Machine-learning estimates, not calculations

hexagonal Cd(101̄1)/hexagonal Mg(101̄0) stack; estimated r2SCAN+rVV10; work of separation (WoS) 1.4 J/m²
cubic CoSi(100)/cubic FeSi(100) stack; estimated r2SCAN+rVV10 (remark: this method failed a lab check: work of separation); work of separation (WoS) 4.1 J/m²
rhombohedral Ti₈C₅(011̄2)/cubic TiN(100) stack; estimated r2SCAN+rVV10; work of separation (WoS) 4.3 J/m²
Al(001)/HfO₂(001) (tetragonal zirconia structure) stack; estimated r2SCAN+rVV10 (remark: this method failed a lab check: a work of adhesion's change between two substrates); interfacial cleavage energy 1.1 J/m²
hexagonal NbAu₂(101̄0)/hexagonal ZnO(101̄0) stack; estimated r2SCAN+rVV10 (remark: this method failed a lab check: work of separation); work of separation (WoS) 2.9 J/m²
Nb(110)/Hf-terminated HfB₂(0001) (aluminium diboride type) stack; estimated r2SCAN+rVV10 (remark: this method has passed no lab check, and failed one on pairs that react); interfacial cleavage energy 4.7 J/m²
cubic Ir₂P(111)/rhombohedral KLaTe₂(101̄4) stack; estimated r2SCAN+rVV10 (remark: this method failed a lab check: work of separation); work of separation (WoS) 1.3 J/m²
P21/c MoO2(100) on Cmcm LaRh(001); estimated r2SCAN+rVV10; work of separation (WoS) 1.8 J/m²
cubic Na₂S(111)/cubic ZnS(100) stack; estimated r2SCAN+rVV10; work of separation (WoS) 0.7 J/m²
I4/mmm Y2BiO2(001) on I41/amd WB(001); estimated r2SCAN+rVV10; work of separation (WoS) 2.8 J/m²
hexagonal Co(101̄0)/tetragonal IrO₂(110) stack; estimated r2SCAN+rVV10; work of separation (WoS) 2.6 J/m²
Ti(0001)/HfO₂(001) (tetragonal zirconia structure) stack; estimated r2SCAN+rVV10 (remark: this method failed a lab check: a work of adhesion's change between two substrates); interfacial cleavage energy 3.1 J/m²
tetragonal NbAs(001)/hexagonal Tc(0001) stack; estimated r2SCAN+rVV10; work of separation (WoS) 4.8 J/m²
cubic Co₂FeSi(100)/orthorhombic LaYO₃(100) stack; estimated r2SCAN+rVV10 (remark: this method failed a lab check: work of separation); work of separation (WoS) 1.9 J/m²
hexagonal Na₃P(101̄0)/hexagonal Na₃As(0001) stack; estimated r2SCAN+rVV10; work of separation (WoS) 0.7 J/m²
cubic LaPt₂(110)/cubic CoSi₂(110) stack; estimated r2SCAN+rVV10; work of separation (WoS) 3.2 J/m²
Im-3m W(111) on Pm-3m MgAu(100); estimated r2SCAN+rVV10; work of separation (WoS) 3.3 J/m²
cubic AlAs(110)/tetragonal K₂HgO₂(001) stack; estimated r2SCAN+rVV10; work of separation (WoS) 0.3 J/m²
cubic HfIr₃(111)/trigonal Sb₂Te(0001) stack; estimated r2SCAN+rVV10; work of separation (WoS) 2.1 J/m²
cubic Ir(111)/cubic PaAs(100) stack; estimated r2SCAN+rVV10; work of separation (WoS) 4.2 J/m²
tetragonal La₂O₂Te(101)/tetragonal PrOCl(001) stack; estimated r2SCAN+rVV10; work of separation (WoS) 0.3 J/m²
Ca(111)/HfSiO₄(100) (zircon type) stack; estimated r2SCAN+rVV10 (remark: this method failed a lab check: a work of adhesion's change between two substrates); interfacial cleavage energy 1.3 J/m²
orthorhombic NbB(001)/orthorhombic LaOS(201) stack; estimated r2SCAN+rVV10 (remark: this method failed a lab check: work of separation); work of separation (WoS) 2 J/m²
cubic ScPt(110)/cubic HoMg(110) stack; estimated r2SCAN+rVV10; work of separation (WoS) 2.4 J/m²